Estimates, from a fitted model

# ML-estimated Poisson's ratio; ML-estimated shear modulus [gigapascals]; ML-estimated hardness [GPa]; ML-estimated Debye temperature Θ_D [K]; ML-estimated formation enthalpy [eV/atom]
Mg2.99Sm0.01Sb2: 0.33 15.6 0.61 227 -0.49
Cu2Sc6Ca8O19: 0.28 66 8.2 535 -3.29
Nd1.92La0.08O3: 0.33 50 6.8 360 -3.73
Si3SnTe4: 0.27 15.5 1.51 194 -0.19
TiTaCN: 0.23 197 20.8 649 -1.27